Predictions of a model fitted to DFT for real and hypothetical materials.

ML-r2SCAN+rVV10 run on thallium(0001) on calcium oxide (110) (remark: this method failed a lab check) finished: work of separation = 0.9 J/m2
ML-r2SCAN+rVV10 run on chromium(110) on Ru-terminated ruthenium monosilicide (111) (remark: this method failed a lab check) finished: work of separation = 3.9 J/m2
ML-r2SCAN+rVV10 run on Sc(0001) on YF3(111) (β-YF3 structure) (remark: this method failed a lab check) finished: work of separation = 1.3 J/m2
ML-r2SCAN+rVV10 run on Pb(111) on ScPO4(100) (zircon structure) (remark: this method failed a lab check) finished: work of separation = 0.4 J/m2
ML-r2SCAN+rVV10 run on Ca(001) on YTaO4(−111) (M′-fergusonite structure) (remark: this method failed a lab check) finished: work of separation = 1.1 J/m2
ML-r2SCAN+rVV10 run on niobium(110) on lanthanum oxyorthosilicate (−101) (remark: this method failed a lab check) finished: work of separation = 1.4 J/m2
ML-r2SCAN+rVV10 run on Y(0001) on Ta2O5(111) (B-type pentoxide structure) (remark: this method failed a lab check) finished: work of separation = 2.8 J/m2
ML-r2SCAN+rVV10 run on Pd(111) on ZrC(001) (rock salt structure) (remark: this method failed a lab check) finished: work of separation = 3.2 J/m2
ML-r2SCAN+rVV10 run on titanium nitride (001) on diplatinum silicide (101) (remark: this method failed a lab check) finished: work of separation = 1.8 J/m2
ML-r2SCAN+rVV10 run on W(110) on LiNbO3(11−20) (lithium niobate structure) (remark: this method failed a lab check) finished: work of separation = 2.2 J/m2
ML-r2SCAN+rVV10 run on Mo(110) on MgO(001) (rock salt structure) (remark: this method failed a lab check) finished: work of separation = 0.9 J/m2
ML-r2SCAN+rVV10 run on osmium(0001) on K-terminated potassium magnesium fluoride (001) (remark: this method failed a lab check) finished: work of separation = 0.3 J/m2
ML-r2SCAN+rVV10 run on Ca(001) on SiO2(0001) (quartz structure) (remark: this method failed a lab check) finished: work of separation = 0.2 J/m2
ML-r2SCAN+rVV10 run on antimony(0001) on Zr-terminated calcium zirconate (010) (remark: this method failed a lab check) finished: work of separation = 0.4 J/m2
ML-r2SCAN+rVV10 run on CuZn(110) on lanthanum oxychloride (001) (remark: this method failed a lab check) finished: work of separation = 0.3 J/m2
ML-r2SCAN+rVV10 run on tin(100) on yttrium oxide (110) (remark: this method failed a lab check) finished: work of separation = 0.8 J/m2